Machine-learning estimates, not calculations

ZrC (100) (Fm$\bar{3}$m)/V$_{3}$Sn (100) (Pm$\bar{3}$n) / ML-estimated r2SCAN+rVV10 / work per unit area to separate the interface into two free surfaces 3.51 J m⁻²
SrMg$_{2}$Bi$_{2}$ (0001) (P$\bar{3}$m1)/Ge$_{2}$Sb$_{2}$Te$_{5}$ (0001) (P$\bar{3}$m1) / ML-estimated r2SCAN+rVV10 / work per unit area to separate the interface into two free surfaces 0.4 J m⁻²
SrNb$_{4}$O$_{6}$ (001) (P4/mmm)/NbN (100) (Fm$\bar{3}$m) / ML-estimated r2SCAN+rVV10 / work per unit area to separate the interface into two free surfaces 1.29 J m⁻²
Fd-3m ZnGa2O4(100) on Pa-3 PtP2(100) / ML-estimated r2SCAN+rVV10 / work per unit area to separate the interface into two free surfaces 2.51 J m⁻²
Co$_{2}$MnSn (100) (Fm$\bar{3}$m)/V$_{3}$Sn (110) (Pm$\bar{3}$n) / ML-estimated r2SCAN+rVV10 / work per unit area to separate the interface into two free surfaces 5.34 J m⁻²
Cmcm Hf3AlN(010) on Pnma Ca2Ge(100) / ML-estimated r2SCAN+rVV10 (remark: this method failed a lab check: work of separation) / work per unit area to separate the interface into two free surfaces 1.85 J m⁻²
Fe (110) (Im$\bar{3}$m)/YCuS$_{2}$ (100) (Pnma) / ML-estimated r2SCAN+rVV10 (remark: this method failed a lab check: work of separation) / work per unit area to separate the interface into two free surfaces 1.7 J m⁻²
Al (111)/C (0001) (graphite structure) / ML-estimated r2SCAN+rVV10 (remark: this method failed its lab check) / reversible work per unit area to separate the interface into two free surfaces 0.22 J m⁻²
Sr$_{2}$SnS$_{4}$ (100) (Ama2)/HfSe$_{3}$ (10$\bar{1}$) (P2$_{1}$/m) / ML-estimated r2SCAN+rVV10 / work per unit area to separate the interface into two free surfaces 0.45 J m⁻²
LaCu$_{2}$ (10$\bar{1}$1) (P6/mmm)/AgLaOS (001) (P4/nmm) / ML-estimated r2SCAN+rVV10 (remark: this method failed a lab check: work of separation) / work per unit area to separate the interface into two free surfaces 2.22 J m⁻²
P-6m2 TaN(10-10) on F-43m ZnSe(110) / ML-estimated r2SCAN+rVV10 (remark: this method failed a lab check: work of separation) / work per unit area to separate the interface into two free surfaces 0.42 J m⁻²
Im-3m Mo(111) on P-3m1 ZrS2(0001) / ML-estimated r2SCAN+rVV10 (remark: this method failed a lab check: work of separation) / work per unit area to separate the interface into two free surfaces 1.99 J m⁻²
SrN$_{6}$ (011) (Fddd)/B$_{6}$P (10$\bar{1}$1) (R$\bar{3}$m) / ML-estimated r2SCAN+rVV10 / work per unit area to separate the interface into two free surfaces 1.56 J m⁻²
Na (110) (Im$\bar{3}$m)/Ti$_{6}$O (10$\bar{1}$0) (P$\bar{3}$1c) / ML-estimated r2SCAN+rVV10 / work per unit area to separate the interface into two free surfaces 1.06 J m⁻²
TiO$_{2}$ (101) (P4$_{2}$/mnm)/OsAs$_{2}$ (010) (Pnnm) / ML-estimated r2SCAN+rVV10 / work per unit area to separate the interface into two free surfaces 0.72 J m⁻²
I4/mmm In(110) on P-4m2 InGaAs2(100) [zincblende (110)] / ML-estimated r2SCAN+rVV10 (remark: this method failed a lab check: work of separation) / work per unit area to separate the interface into two free surfaces 0.85 J m⁻²
ScGe (001) (Cmcm)/Sr$_{2}$TiO$_{4}$ (110) (I4/mmm) / ML-estimated r2SCAN+rVV10 (remark: this method failed a lab check: work of separation) / work per unit area to separate the interface into two free surfaces 1.53 J m⁻²
Tm (0001) (P6$_{3}$/mmc)/ZrRu (100) (Pm$\bar{3}$m) / ML-estimated r2SCAN+rVV10 / work per unit area to separate the interface into two free surfaces 4.42 J m⁻²
LaCu$_{2}$ (10$\bar{1}$1) (P6/mmm)/Cu (110) (Fm$\bar{3}$m) / ML-estimated r2SCAN+rVV10 / work per unit area to separate the interface into two free surfaces 2.6 J m⁻²
V(110) on Al-ended Nb2AlC(0001) (211 MAX structure) / ML-estimated r2SCAN+rVV10 (remark: this method has passed no lab check, and failed one on pairs that react) / reversible work per unit area to separate the interface into two free surfaces 4.16 J m⁻²
I-42d MgGeP2(100) on Cmcm Ta3N5(110) / ML-estimated r2SCAN+rVV10 / work per unit area to separate the interface into two free surfaces 1.12 J m⁻²
NbRh$_{3}$ (111) (Pm$\bar{3}$m)/SrTiO$_{3}$ (100) (Pm$\bar{3}$m) / ML-estimated r2SCAN+rVV10 (remark: this method failed a lab check: work of separation) / work per unit area to separate the interface into two free surfaces 1.95 J m⁻²
ZrSiS (001) (P4/nmm)/HfO$_{2}$ (110) (Pca2$_{1}$) / ML-estimated r2SCAN+rVV10 (remark: this method failed a lab check: work of separation) / work per unit area to separate the interface into two free surfaces 0.61 J m⁻²
P63mc InN(11-20) on Pnnm OsP2(101) / ML-estimated r2SCAN+rVV10 / work per unit area to separate the interface into two free surfaces 2.91 J m⁻²
HfRu (111) (Pm$\bar{3}$m)/HfSe$_{2}$ (0001) (P$\bar{3}$m1) / ML-estimated r2SCAN+rVV10 (remark: this method failed a lab check: work of separation) / work per unit area to separate the interface into two free surfaces 1.68 J m⁻²
Y$_{3}$Ge$_{5}$ (001) (Fdd2)/Na (110) (Im$\bar{3}$m) / ML-estimated r2SCAN+rVV10 / work per unit area to separate the interface into two free surfaces 1.02 J m⁻²
Cu$_{2}$O (111) (Pn$\bar{3}$m)/ZnRh$_{2}$O$_{4}$ (111) (Fd$\bar{3}$m) / ML-estimated r2SCAN+rVV10 / work per unit area to separate the interface into two free surfaces 1.68 J m⁻²
Li (111) (Im$\bar{3}$m)/MoC (11$\bar{2}$0) (P$\bar{6}$m2) / ML-estimated r2SCAN+rVV10 / work per unit area to separate the interface into two free surfaces 2.55 J m⁻²
Pt (100) (Fm$\bar{3}$m)/HfSe$_{3}$ (001) (P2$_{1}$/m) / ML-estimated r2SCAN+rVV10 (remark: this method failed a lab check: work of separation) / work per unit area to separate the interface into two free surfaces 1.73 J m⁻²
ScVO$_{4}$ (101) (I4$_{1}$/amd)/BaZrO$_{3}$ (100) (Pm$\bar{3}$m) / ML-estimated r2SCAN+rVV10 / work per unit area to separate the interface into two free surfaces 1.32 J m⁻²
Gd$_{2}$BiO$_{2}$ (001) (I4/mmm)/CuAl$_{2}$ (211) (I4/mcm) / ML-estimated r2SCAN+rVV10 / work per unit area to separate the interface into two free surfaces 2.07 J m⁻²
Cmcm YGe(010) on R-3m RbTbSe2(10-11) / ML-estimated r2SCAN+rVV10 (remark: this method failed a lab check: work of separation) / work per unit area to separate the interface into two free surfaces 0.73 J m⁻²